Estimated by a model fitted to DFT

Q: What does ML-hybrid DFT (HSE06) give for C on Hf's site next to interstitial Cu in monoclinic HfO2 (space group P21/c)?
A: The binding energy for neutral defects (positive means attraction) is 2.96 eV.

Task: estimate the surrogate hybrid DFT (HSE06) result for Ga on Al's site next to Nb on Al's site in theta-Al2O3 (space group C2/m).
Answer: binding energy for Ga_Al (q = 0) + Nb_Al (q = 0) → (Ga_Al–Nb_Al) (q = 0) (positive means attraction) 0.07 eV

Task: estimate the estimated hybrid DFT (HSE06) result for Ge on Hf's site next to Sc on Si's site in HfSiO4 (space group I41/amd).
Answer: binding energy for Ge_Hf (q = 0) + Sc_Si (q = -1) → (Ge_Hf–Sc_Si) (q = -1) (positive means attraction) 0.59 eV

Q: What does estimated hybrid DFT (HSE06) give for Na on B's site next to interstitial Cu in h-BN (space group P63/mmc)?
A: The binding energy for Fermi level at the conduction band minimum (positive means attraction) is 1.3 eV.

Q: What does ML-hybrid DFT (HSE06) give for the complex formed by a Si dopant on a Be site and an Ag dopant on a Be site in bromellite (beryllium monoxide)?
A: The binding energy for Ag_Be (q = -1) + Si_Be (q = -2) → (Ag_Be–Si_Be) (q = -3) (positive means attraction) is 0 eV.

Q: What does estimated hybrid DFT (HSE06) give for the (H_i–V_Si) defect complex in alpha-quartz SiO2?
A: The binding energy for V_Si (q = -2) + H_i (q = +1) → (V_Si–H_i) (q = -1) (positive means attraction) is 4.68 eV.

Q: What does ML-estimated hybrid DFT (HSE06) give for the (P_Si–Cr_Si) defect complex in 4H-SiC?
A: The binding energy for neutral defects (positive means attraction) is 1.42 eV.

Task: estimate the ML-predicted hybrid DFT (HSE06) result for Be on Zr's site next to Zr on O's site in HfZrO4 (space group Pc) (an ordered alloy).
Answer: binding energy for Be_Zr (q = -2) + Zr_O (q = 0) → (Be_Zr–Zr_O) (q = -2) (positive means attraction) 1.82 eV